CsLa4Al2Si8 (P-3m1) | ML-DFT (r2SCAN) | resistivity times mean free path along worst axis: 106 ×10⁻¹⁶ Ω m²